Crystal	Method	Remark	Predicted E_g (Tauc) [eV]
glassy AlSiSe (atomic ratio Al:Si:Se = 46:9:45)	ML-r²SCAN with HSE06's shift	a learned potential made the glass; this method failed a lab check	2.26
glassy Hf16.7Si9Ti5.7Zr2O66.7	ML-r²SCAN with HSE06's shift	a learned potential made the glass; this method failed a lab check	4.42
glassy KInSe (atomic ratio K:In:Se = 14:13:73)	ML-r²SCAN with HSE06's shift	a learned potential made the glass; this method failed a lab check	1.50
amorphous Pb56Ba24Hf20 oxide	ML-r²SCAN with HSE06's shift	a learned potential made the glass; this method failed a lab check	2.74
amorphous phosphorus gallium oxide (P0.8Ga0.2O2.3)	ML-r²SCAN with HSE06's shift	a learned potential made the glass; this method failed a lab check	6.59
glassy Hf30.8Y3O66.2	ML-r²SCAN with HSE06's shift	a learned potential made the glass; this method failed a lab check	5.47
glassy Nb16.9Y16.3O66.8	ML-r²SCAN with HSE06's shift	a learned potential made the glass; this method failed a lab check	4.47
glassy Zr–Hf–Ba–O–N (20.5 at.% Zr, 11.1 at.% Hf, 9.5 at.% Ba, 31.2 at.% O and 27.7 at.% N)	ML-r²SCAN with HSE06's shift	a learned potential made the glass; this method failed a lab check	3.11
amorphous Sn46Sb30Al24 oxide	ML-r²SCAN with HSE06's shift	a learned potential made the glass; this method failed a lab check	2.73
glassy GeSbS (atomic ratio Ge:Sb:S = 32:28:40)	ML-r²SCAN with HSE06's shift	a learned potential made the glass; this method failed a lab check	0.63
glassy CaPTeSe (atomic ratio Ca:P:Te:Se = 13:3:37:47)	ML-r²SCAN with HSE06's shift	a learned potential made the glass; this method failed a lab check	0.96
glassy Si32.78Al0.67O66.56	ML-r²SCAN with HSE06's shift	a learned potential made the glass; this method failed a lab check	7.96
glassy Si26.5Sr5.4Al3.9O64.2	ML-r²SCAN with HSE06's shift	a learned potential made the glass; this method failed a lab check	6.74
amorphous Zr27Se73	ML-r²SCAN with HSE06's shift	a learned potential made the glass; this method failed a lab check	1.72
glassy Si20.8Sr13.9B3.9O61.4	ML-r²SCAN with HSE06's shift	a learned potential made the glass; this method failed a lab check	6.24
amorphous Si45Ba40B15 oxynitride with 25% N	ML-r²SCAN with HSE06's shift	a learned potential made the glass; this method failed a lab check	4.69
glassy Si–Al–O–N (24.6 at.% Si, 11.6 at.% Al, 58 at.% O and 5.7 at.% N)	ML-r²SCAN with HSE06's shift	a learned potential made the glass; this method failed a lab check	6.20
glassy Si23.7Zr6.8Al3.4O66.1	ML-r²SCAN with HSE06's shift	a learned potential made the glass; this method failed a lab check	5.92
amorphous S78La13Zr9 oxide	ML-r²SCAN with HSE06's shift	a learned potential made the glass; this method failed a lab check	5.74
glassy Ba31.5Sr18.5O50	ML-r²SCAN with HSE06's shift	a learned potential made the glass; this method failed a lab check	3.40
glassy InSbSe (atomic ratio In:Sb:Se = 42:19:39)	ML-r²SCAN with HSE06's shift	a learned potential made the glass; this method failed a lab check	0.42
amorphous Pb51Fe49 oxide	ML-r²SCAN with HSE06's shift	a learned potential made the glass; this method failed a lab check	3.05
glassy Ta11.3Zr10.4Ti5Hf4.7O68.6	ML-r²SCAN with HSE06's shift	a learned potential made the glass; this method failed a lab check	4.48
glassy Si27.1B5.1Na4O63.8	ML-r²SCAN with HSE06's shift	a learned potential made the glass; this method failed a lab check	7.36
glassy Zn30Sn5.6Al3.9W3.4O57.2	ML-r²SCAN with HSE06's shift	a learned potential made the glass; this method failed a lab check	3.00
glassy AlHfSe (atomic ratio Al:Hf:Se = 73:3:24)	ML-r²SCAN with HSE06's shift	a learned potential made the glass; this method failed a lab check	2.03
glassy Te27.8W4.2O68.1	ML-r²SCAN with HSE06's shift	a learned potential made the glass; this method failed a lab check	3.51
amorphous Ag51Al43Zr6 oxide	ML-r²SCAN with HSE06's shift	a learned potential made the glass; this method failed a lab check	2.99
amorphous W9Te91	ML-r²SCAN with HSE06's shift	a learned potential made the glass; this method failed a lab check	0.60
glassy Zr22.8Ti8.3Nb2O67	ML-r²SCAN with HSE06's shift	a learned potential made the glass; this method failed a lab check	4.34
glassy Hf17.5Zr7.7Ti6.4Al2O66.3	ML-r²SCAN with HSE06's shift	a learned potential made the glass; this method failed a lab check	4.37
glassy Si–B–O–N (32.4 at.% Si, 7.1 at.% B, 30.9 at.% O and 29.7 at.% N)	ML-r²SCAN with HSE06's shift	a learned potential made the glass; this method failed a lab check	5.07